# Machine-learning estimates for materials that may not exist (not first-principles results)

Formula	Symmetry	Method	Remark	Result
Rb7Th6F31	R3	ML-HSE	-	estimated VBM–CBM gap 8.70 eV
Bi4Mg5Ca	P-3m1	ML-r2SCAN+rVV10	without LO-TO splitting	highest Γ-point phonon frequency 245 cm-1
amorphous 78.3ZnO-8.7In2O3-13WO3 (mol%)	-	ML-r2SCAN+rVV10	a learned potential made the glass	per-atom formation energy -1.74 eV/atom
amorphous 65TeO2-19ZrO2-16HfO2 (mol%)	-	ML-r2SCAN+rVV10	a learned potential made the glass	per-atom formation energy -1.98 eV/atom